Machine-learning estimates, not calculations

Td-WTe₂ (001)/tetragonal Ba₄Sb₂O (001) / ML-estimated r2SCAN+rVV10 (remark: this method failed a lab check: work of separation) / work of separation 0.49 J/m²
cubic Cu₃TaSe₄ (110)/monoclinic La₂Si₂O₇ (011) / ML-estimated r2SCAN+rVV10 / work of separation 0.89 J/m²
cubic TaC (100)/rhombohedral Ni₃S₂ (10-11) / ML-estimated r2SCAN+rVV10 / work of separation 1.53 J/m²
sodalite-type Ca₄Al₆O₁₃ (100)/cubic SrSe (100) / ML-estimated r2SCAN+rVV10 / work of separation 0.93 J/m²
TiC (110)/Na (110) interface / ML-estimated r2SCAN+rVV10 (remark: this method has passed no lab check, and failed one on pairs that react) / work of separation 1.48 J/m²
cubic CoAl (100)/monoclinic Pt₃Si (110) / ML-estimated r2SCAN+rVV10 / work of separation 4.56 J/m²
L10 NbIr (100)/rhombohedral Ba₃Nb₂O₈ (01-12) / ML-estimated r2SCAN+rVV10 (remark: this method failed a lab check: work of separation) / work of separation 1.39 J/m²
orthorhombic La₃TaO₇ (110)/cubic Li₂S (111) / ML-estimated r2SCAN+rVV10 / work of separation 1.41 J/m²
cubic NaBr (100)/rhombohedral RbTmS₂ (0001) / ML-estimated r2SCAN+rVV10 / work of separation 0.18 J/m²
Pm-3m TbMg(110) on I-42m NiSi3P4(102) / ML-estimated r2SCAN+rVV10 (remark: this method failed a lab check: work of separation) / work of separation 2.48 J/m²
Ag(001) on AlN(10−10) (wurtzite structure) / ML-estimated r2SCAN+rVV10 (remark: this method failed its lab check) / work of separation 1.5 J/m²
rhombohedral PdCoO₂ (0001)/fcc Cu (110) / ML-estimated r2SCAN+rVV10 / work of separation 4.15 J/m²
hexagonal HfB₂ (10-11)/hexagonal Y₅Ge₃ (10-10) / ML-estimated r2SCAN+rVV10 / work of separation 3.1 J/m²
L10 MnPt (110)/hexagonal Hf₂S (10-10) / ML-estimated r2SCAN+rVV10 / work of separation 2.57 J/m²
cubic RuAl (100)/cubic ZrRu (100) / ML-estimated r2SCAN+rVV10 / work of separation 5.51 J/m²
perovskite Ti₃AlN (110)/orthorhombic BiInO₃ (100) / ML-estimated r2SCAN+rVV10 (remark: this method failed a lab check: work of separation) / work of separation 4.14 J/m²
Fm-3m Ag(111) on Fm-3m LaSb(100) / ML-estimated r2SCAN+rVV10 / work of separation 1.26 J/m²
hexagonal WC (10-10)/rock-salt KF (100) / ML-estimated r2SCAN+rVV10 (remark: this method failed a lab check: work of separation) / work of separation 0.34 J/m²
monoclinic TaAs₂ (20-1)/hexagonal TiSe (10-10) / ML-estimated r2SCAN+rVV10 / work of separation 1.5 J/m²
P21/m TaSe3(001) on Pm-3m CuAu3(110) / ML-estimated r2SCAN+rVV10 / work of separation 1.2 J/m²
ε-TaN-type TaN (11−20)/K (110) interface / ML-estimated r2SCAN+rVV10 (remark: this method has passed no lab check, and failed one on pairs that react) / work of separation 1.09 J/m²
cubic MgPd (111)/cubic GaP (111)A / ML-estimated r2SCAN+rVV10 (remark: this method failed a lab check: work of separation) / work of separation 2.26 J/m²
orthorhombic Mo₂C (101)/trigonal Pr₂O₂Se (0001) / ML-estimated r2SCAN+rVV10 (remark: this method failed a lab check: work of separation) / work of separation 1.99 J/m²
Fm-3m Li2Te(110) on P21/m Bi2In4S9(001) / ML-estimated r2SCAN+rVV10 / work of separation 0.54 J/m²
NaTl-type LiGa (100)/rhombohedral KLaO₂ (0001) / ML-estimated r2SCAN+rVV10 (remark: this method failed a lab check: work of separation) / work of separation 0.37 J/m²
La₂SiO₅ (−101)/Pb (111) interface / ML-estimated r2SCAN+rVV10 (remark: this method failed a lab check: a work of adhesion's change between two substrates) / work of separation 0.48 J/m²
hexagonal Ru (10-10)/tetragonal Ba₂ZnN₂ (001) / ML-estimated r2SCAN+rVV10 (remark: this method failed a lab check: work of separation) / work of separation 2.7 J/m²
tetragonal Bi₂O₂Se (103)/cubic PbS (110) / ML-estimated r2SCAN+rVV10 / work of separation 0.61 J/m²
monoclinic Pd₅B₂ (100)/cubic Rb₂O (111) / ML-estimated r2SCAN+rVV10 (remark: this method failed a lab check: work of separation) / work of separation 0.67 J/m²
bcc Nb (111)/rhombohedral RbYS₂ (0001) / ML-estimated r2SCAN+rVV10 (remark: this method failed a lab check: work of separation) / work of separation 0.27 J/m²
C2/m In2Ge2O7(010) on Fm-3m SrO(100) / ML-estimated r2SCAN+rVV10 / work of separation 1.29 J/m²
bcc Nb (110)/tetragonal BaTe₂ (112) / ML-estimated r2SCAN+rVV10 (remark: this method failed a lab check: work of separation) / work of separation 2.12 J/m²